Formula & Symmetry & Functional & Room-temperature resistivity [μΩ cm] \\
\hline
ThOs2Si2 & I4/mmm & ML-r2SCAN meta-GGA & 18.0 \\